A fitted model's guesses.

compound; space group; theory; ω_p [eV]
Fe₂NiGe₂; Pmma, no. 51; ML-DFT (r2SCAN); 2.84
ZrCu2Al4; P21/m; ML-DFT (r2SCAN); 3.27
GdHoZn₂Cu₆Si₂; P1, no. 1; ML-DFT (r2SCAN); 3.66
Hf2PdSi2; Immm; ML-DFT (r2SCAN); 3.49
LiTl₃Pa₂S₆; C2/m, no. 12; ML-r2SCAN+rVV10; 0.81
Hf₄Ti₄Ag₂Ge₃Au₃; Cmme, no. 67; ML-DFT (r2SCAN); 2.47
EuLi₄Bi; F-43m, no. 216; ML-DFT (r2SCAN); 0.99
TmNi₄Si₂; Pnnm, no. 58; ML-DFT (r2SCAN); 2.89
Mg₁₇Ga₁₂; I-43m, no. 217; ML-DFT (r2SCAN); 4.37
Pd₂PtAs; Cmcm, no. 63; ML-DFT (r2SCAN); 4.55
Ba₂AuGe₃; Fmmm, no. 69; ML-DFT (r2SCAN); 1.35
Sr₈Zn₂In; C2/m, no. 12; ML-DFT (r2SCAN); 1.74